Machine-learning estimates, not calculations

| Compound | Symmetry | Case | Functional | Remark | Result |
|---|---|---|---|---|---|
| ferroelectric orthorhombic hafnia | - | Cr_i–F_O complex | estimated HSE06 hybrid DFT | shallow levels aren't counted | transition level above valence band (-1/-2) 5.47 eV |
| Si2N2O | Cmc21 | Cl on O's site next to interstitial Ni | ML-predicted HSE06 hybrid DFT | shallow levels aren't counted | transition level above valence band (+2/+1) 1.33 eV |
| hafnium silicate | I41/amd | Ga_O–F_O complex | ML-HSE06 hybrid DFT | shallow levels aren't counted | transition level above valence band (+4/+2) 2.28 eV |
| α-quartz SiO2 | P3221 | Li on Si's site next to Li on Si's site | ML-predicted HSE06 hybrid DFT | shallow levels aren't counted | transition level above valence band (+1/0) 1.12 eV |